Machine-learning estimates for materials that may not exist.

Crystal & Space group & Functional & Estimated spin-orbit-corrected direct band-gap energy [eV] \\
\hline
Pu(P$_2$S$_6$)$_2$ & I4$_1$/a, tetragonal & ML-DFT-HSE06 & 1.7 \\
Lu$_3$In$_4$Cu$_3$Te$_6$S$_{10}$ & R-3, rhombohedral & ML-GW (G0W0 from r²SCAN) & 1.2 \\
CaZr(BO$_3$)$_2$ & R-3, rhombohedral & ML-DFT-HSE06 & 6.5 \\
NaRaScSi$_2$O$_7$ & P2$_1$/m, monoclinic & ML-DFT-r2SCAN & 5.2 \\
ordered CsRbSn$_{0.5}$Ge$_{0.5}$At$_5$Cl & P1, triclinic & ML-r²SCAN+rVV10 & 0.5 \\
Ca$_6$TiSe$_3$O$_{14}$ & Pmn2$_1$, orthorhombic & ML-DFT-HSE06 & 4.8 \\
Ag2HgSiTe4 & I-42m & ML-GW (G0W0 from HSE06) & 0.6 \\
Li$_2$ZnI$_4$ & Pnma, orthorhombic & ML-r²SCAN+rVV10 & 3.5 \\
YbBeF$_4$ & P2$_1$/c, monoclinic & ML-DFT-r2SCAN & 0.3 \\
KAcNiH6 & P3m1 & ML-DFT-r2SCAN & 1.5 \\
Fr1 O5 Pa1 Sr2 & #71 & ML-DFT-r2SCAN & 3.4 \\
Ca$_3$CdS$_4$ & P-43m, cubic & ML-DFT-HSE06 & 3.8 \\
Y$_2$TlSbO$_7$ & Imma, orthorhombic & ML-DFT-HSE06 & 2.9 \\
ordered Al$_{0.75}$Ga$_{0.25}$S & I-42m, tetragonal & ML-DFT-HSE06 & 2.7 \\
MgCdZn2Te4 & I-42m & ML-GW (G0W0 from r²SCAN) & 2.3 \\
RbSbP$_2$S$_6$ & P2$_1$, monoclinic & ML-DFT-HSE06 & 3.1 \\
RbLuCdTe$_3$ & Cmcm, orthorhombic & ML-r²SCAN+rVV10 & 1.7 \\
CsAgThTe$_3$ & Cmcm, orthorhombic & ML-r²SCAN+rVV10 & 1.5 \\
Ti$_2$GeO$_6$ & P4$_2$/mnm, tetragonal & ML-r²SCAN+rVV10 & 1.9 \\
Zn2OS & Cm & ML-GW (G0W0 from r²SCAN) & 2.8 \\
Li$_3$AgO$_2$ & R-3m, rhombohedral & ML-DFT-r2SCAN & 2.7 \\
Ba2RaSnSe4 & Pm & ML-r²SCAN+rVV10 & 1.3 \\
YAl$_2$(BO$_3$)$_2$(OH)$_3$ & P3, trigonal & ML-r²SCAN+rVV10 & 6.1 \\
Hf$_2$Al$_2$Sn$_2$O$_{11}$ & P-1, triclinic & ML-GW (G0W0 from r²SCAN) & 5.7 \\